Calculated results with some random noise added

With approximate HSE06, we obtain for Na atom at an interstitial site in charge state +1 in Al2O3 (θ-phase) a migration barrier (along [0 1 0]) of 0.21 eV.

With approximate r2SCAN, we obtain for Ge_i in charge state 0 in BN (hexagonal, unpaired electrons: 2) a migration energy (within the (0 0 1) plane) of 0.11 eV.